Predictions of a model fitted to DFT (not calculations).

Q: What does ML-r2SCAN give for Sc2Mg2Zr in I4/mmm?
A: The plasma energy is 3.09 eV.

Q: What does ML-r2SCAN give for Na₂Pd₃Pt₃GeSi₃ in #65?
A: The plasma energy is 3.98 eV.

Task: estimate the ML-r2SCAN result for In₂Ag₃Sn₂₅Pt₂₀ in #63.
Answer: plasma energy 3.73 eV

Task: estimate the ML-r2SCAN result for Ta₂RhNi₃ in #166.
Answer: plasma energy 3.42 eV

Task: estimate the ML-r2SCAN result for CrCu₂Ni₈As₆S₁₄ in #146.
Answer: plasma energy 1.33 eV

Q: What does ML-r2SCAN give for La₂RhAl₃ in #166?
A: The plasma energy is 3.89 eV.

Task: estimate the ML-r2SCAN result for Hf₄Sc₆V₂CoNi₆Sn₆ in #193.
Answer: plasma energy 1.53 eV

Task: estimate the ML-r2SCAN+rVV10 result for BaGaPb in #62.
Answer: plasma energy 2.74 eV